Wherever a method is named below, the value is a machine-learned estimate of what it would give, not a calculation or measurement. Some random noise has been added.

The ML-HSE06 number for the binding energy (neutral pair relative to its separate neutral parts, positive if bound) of a complex of a single La atom replacing B and the N vacancy at nearest-neighbour separation in bulk hexagonal BN is 3.5 eV.
The predicted binding energy (cost of moving the two defects far apart, all species neutral) for bixbyite Y2O3 containing interstitial Zr and one Bi atom in place of a host O atom as nearest neighbours, using ML-HSE06, is 3.6 eV.
The short answer is that the ML-HSE06 pair stabilization energy (energy saved by combining two neutral defects into a neutral complex) for a vacancy left by a missing Zn atom and Te on the O sublattice in adjacent positions in the InGaZnO4 (P2/m) lattice is about 4.0 eV.
With the ML-HSE06 functional, the defect binding energy (pair and separate parts all uncharged, positive means bound) for the first-neighbour pair formed by an interstitial Cr atom and Br on the O sublattice in rutile TiO2 works out to about -0.7 eV.
Property: pair stabilization energy (energy saved by combining two neutral defects into a neutral complex); system: a defect pair in tetragonal SrTiO3 with Fe substituting for Sr next to vanadium substituting for Ti; ML-HSE06 value: about 0.7 eV.
For the nearest-neighbour pair of substitutional F on the O site and the Zn-on-La substitution in La2O3 (remark: all defects neutral), the ML-HSE06 pair binding energy is 3.80 eV.
With exchange and correlation described by ML-HSE06, the binding energy (neutral pair relative to its separate neutral parts, positive if bound) for HfO2 (Pca21) containing interstitial Na and substitutional F on the O site as nearest neighbours is about 0.3 eV.
The pair dissociation energy (energy needed to split the neutral pair into isolated neutral defects) for the Sc interstitial and the V_Ge defect side by side in quartz-type GeO2, according to ML-HSE06, is 9.98 eV.
